Surrogate-model predictions

formula; theory; remark; work of separation [J/m^2]
bcc Mo(100) on a HfO₂(001) (Pbca) substrate; estimated r2SCAN+rVV10; this method failed a lab check: work of separation; 2.21